Predictions of a model fitted to DFT for possibly hypothetical materials:

Within ML-r²SCAN+rVV10 shifted to the HSE06 gap, orthorhombic Ge₂H₆KN₄O₄Nb (space group Fdd2, orthorhombic) is found to have a static refractive index n(0) of 1.77.
monoclinic GaNbO₄ (gallium niobate) (space group P2/c, monoclinic) was studied in ML-r²SCAN, where its conduction-band polaron mass equals 2.18 m₀.
Within ML-r²SCAN+rVV10 with HSE06 band edges, hexagonal molybdenum disulfide (0001) contacted by PdHg (110), lattice match 2 (remark: this method failed a lab check) is found to have a p-SBH of 1.00 eV.
cubic Sr₂FeTaO₆ (space group Fm3̄m, cubic) (at 300 kelvin) was studied in ML-r²SCAN+U, where its κ_L at 100 nm grain size equals 3.94 W/m·K.
rhombohedral NiZnZr₂O₆ (space group R3, rhombohedral) was studied in ML-r²SCAN, where its energy advantage of parallel spin alignment over the best alternative arrangement equals -2 meV per magnetic atom.
Within ML-r²SCAN, monoclinic Au₆Ag₂Rh (space group C2/c, monoclinic) is found to have a T_lum (film thickness 10 nm) of 29.4 %.
Within ML-r²SCAN, rhombohedral Np₂Ru₃Si (space group R3̄m, rhombohedral) is found to have a ρ of 13.4 g/cm³.
monoclinic LiFeSbF₇ (space group C2, monoclinic) (at 300 kelvin) was studied in ML-r²SCAN, where its frequency at 90% cumulative lattice thermal conductivity equals 235 cm-1.
Within ML-r²SCAN, tetragonal YGaAl₂ (space group P4/mmm, tetragonal) is found to have a C66 of 61.5 GPa.
monoclinic B₅H₇Cl₃Br₂O (space group P2₁/c, monoclinic) was studied in ML-r²SCAN+rVV10, where its ρ equals 2.10 g/cm³.
Within ML-r²SCAN+rVV10, La9HfBiAs2Se9 (space group C2/m) is found to have a minimum plasma energy ħω_p of 2.65 eV.
monoclinic Ca₃ScAlN₄ (space group C2/m, monoclinic) was studied in ML-r²SCAN, where its estimated smallest direct gap equals 2.14 eV.